Estimates for ideal, clean interfaces

At the ML-predicted r2SCAN+rVV10 level, the La(111)/ilmenite-structured MgTiO3(0001) interface (remark: this method failed a lab check: a work of adhesion's change between two substrates) shows an ideal work of separation of 1.38 J/m^2. According to ML-predicted r2SCAN+rVV10, hexagonal NiAs(10-10)/tetragonal Ir3Si(001) has an ideal work of separation of 3.14 J/m^2. At the ML-predicted r2SCAN+rVV10 level, tetragonal Mo3B2(100)/orthorhombic PrScO3(001) (remark: this method failed a lab check: work of separation) shows an ideal work of separation of 2.39 J/m^2. At the ML-predicted r2SCAN+rVV10 level, the Ag(111)/C40-structured TaSi2(10−11) interface (remark: this method has passed no lab check, and failed one on pairs that react) shows an ideal work of separation of 2.29 J/m^2.